Surrogate-model predictions for real and hypothetical materials:

Fe21Ta2B6 in Fm-3m was studied in ML-r²SCAN, where its spin polarization of the current equals 53 %.

Mn17Pt2 in R-3m was studied in ML-r²SCAN, where its spin polarization of the current equals 11 %.

Within ML-r²SCAN, VCaSb in P4/nmm is found to have a spin polarization of the current of 14 %.

PtSn2Ce5 in I4/mcm was studied in ML-r²SCAN, where its spin polarization of the current equals -32 %.

Cu4Pd4Ni5 in I4/m was studied in ML-r²SCAN, where its spin polarization of the current equals 63 %.

Within ML-r²SCAN, GaAl2Fe4Si in P-4m2 is found to have a spin polarization of the current of 31 %.

Within ML-r²SCAN, CoFe2Sr in R-3m is found to have a spin polarization of the current of 47 %.

Within ML-r²SCAN, AlCoPu in P-62m is found to have a spin polarization of the current of -35 %.

Co2K3O8 in R-3m was studied in ML-r2SCAN+U, where its spin polarization of the current equals 98 %.

Within ML-r²SCAN, Mo4SnC2Sb in Cmcm is found to have a spin polarization of the current of 1 %.

Zn3NiHf4 in P4/mmm was studied in ML-r²SCAN, where its spin polarization of the current equals -3 %.

Nd2HfVFe2Ge5 in Amm2 was studied in ML-r²SCAN (remark: 4f moments left out), where its spin polarization of the current equals 15 %.

La12Co6Sn in Im-3 was studied in ML-r²SCAN, where its spin polarization of the current equals 8 %.

Within ML-r²SCAN, BaInMnS4 in Cmcm is found to have a spin polarization of the current of 100 %.

Within ML-r²SCAN, ZnNi5Se in P4/mmm is found to have a spin polarization of the current of 12 %.

Within ML-r²SCAN, Al4Ni2Ti5 in Pbam is found to have a spin polarization of the current of -3 %.